Machine-learning estimates for known or invented materials (not calculations)

| compound | symmetry | system | theory | remark | result |
|---|---|---|---|---|---|
| Tm2CaSe4 | Pnma | - | ML-r²SCAN | - | static dielectric constant 15.7 |
| cubic RhSi(110) covered by monoclinic Ir4Si5(001) | - | - | ML-r²SCAN+rVV10 | this method failed a lab check | work of separation 3.04 J/m² |
| Ba2MnF7 | P21 | - | ML-r²SCAN+U | - | hole mass 25.2 m_e |
| CuNd2SbSe5 | Pnma | - | ML-HSE06 | - | electronic permittivity 11.7 |
| cubic ScF3 | - | F_i | ML-HSE06 | further charges may be stable | transition level above valence band (0/-1) 2.35 eV |
| KTa0.75Nb0.25O3/PbTiO3 heterostructure on a (001) PrScO3 substrate | - | - | an ML model of a dielectric-dependent hybrid + spin-orbit coupling | this method failed a lab check | hole barrier from the first layer into the second -1.03 eV |
| a-Ta2O5-SiO2-MgO (34.2 mol% Ta2O5 and 21.5 mol% MgO, balance SiO2) | - | - | an ML model of a learned potential | - | density 5.09 g/cm³ |
| W3Mo on top of a-ZrO2 | - | - | ML-r²SCAN | a learned potential made the glass | unrelaxed work of separation 3.08 J/m² |
| MgZnP3O2N5 | P21/c | Vac_N | ML-r²SCAN with HSE06 band edges | further charges may be stable | transition level above valence band (0/-1) 3.26 eV |
| MgY2SiC | P4/mmm | - | ML-r²SCAN | - | formation energy -0.50 eV/atom |
| La2CuScS5 | Cmc21 | - | ML-r²SCAN | - | formation energy -2.08 eV/atom |
| CrGeO4H | Cc | - | ML-r²SCAN | - | estimated band gap 2.66 eV |
| O-terminated diamond(001)–HfB2 interface | - | - | ML-r²SCAN | - | interface energy -3.61 J/m² |
| NaAg3Si2O6 | C2/m | (10-1) surface | ML-r²SCAN | - | ionization energy 5.04 eV |
| WHgF6 | R-3 | - | ML-HSE06 | - | estimated band gap 2.40 eV |
| a-Zr0.7Sr0.3O0.71N0.66 | - | - | ML-r²SCAN+rVV10 | a learned potential made the glass | formation energy -2.55 eV/atom |
| Sr3SbS3 | Pnma | neutral Vac_Sr, Sr-rich | ML-r²SCAN | - | formation energy 4.18 eV |
| Nb2AlAuBa | Pnma | - | ML-r²SCAN | - | estimated band gap 0.00 eV |
| a-Se62Te30As8 | - | - | ML-r²SCAN+rVV10 | a learned potential made the glass | formation energy 0.09 eV/atom |
| a-Te50Sb27Ge23 | - | - | ML-r²SCAN with HSE06's shift | a learned potential made the glass; this method failed a lab check | estimated Tauc gap 0.47 eV |
| Ga12CdCs4Sb6P4 | I-43m | - | ML-r²SCANh | - | static dielectric constant 15.7 |
| a-Y0.49Si0.42Al0.09O1.49N0.15 | - | - | an ML model of a learned potential | - | density 3.97 g/cm³ |
| CsFeF4 | Cmc21 | (010) surface, from the bulk band edges | ML-HSE06 | - | ionization energy 8.04 eV |
| HfTaNb4 | C2/m | - | ML-r²SCAN | - | formation energy 0.06 eV/atom |
| a-Be0.8Hf0.2O1.2 in contact with MoS2 monolayer | - | - | ML-r²SCAN with hybrid band edges | a learned potential made the glass; this method failed a lab check | electron barrier 3.30 eV |
| film of Al(001) on Ti2N(110) (anti-rutile type) | - | - | ML-r²SCAN+rVV10 | this method failed a lab check | work of separation 3.04 J/m² |
| a-Bi0.7Hf0.3Se1.41N0.16 in contact with WS2 monolayer | - | - | ML-r²SCAN with hybrid band edges | a learned potential made the glass; this method failed a lab check | electron barrier 0.58 eV |
| Fe4Mn6La3Ge13 | P-6 | - | ML-r²SCAN | - | phonon-limited resistivity at 300 K 136 μΩ cm |
| tetragonal ZrO2(101) covered by hexagonal V2AlC(0001) | - | - | ML-r²SCAN+rVV10 with HSE06 band edges | this method failed a lab check | electron barrier 1.19 eV |
| Hg0.0625Zn0.9375S0.1875Se0.8125/In0.625Al0.375P on GaAs(001) | - | - | ML-HSE06 + spin-orbit coupling | this method failed a lab check | electron barrier from the first layer into the second 0.34 eV |
| a-Si0.37B0.39N0.24 (ρ = 2.310 g/cm³) | - | - | ML-r²SCAN+rVV10 | a learned potential made the glass | Young's modulus 155 GPa |
| AgAlP2S6 | P63mc | - | ML-r²SCAN and r²SCAN+rVV10 | - | static dielectric constant 9.2 |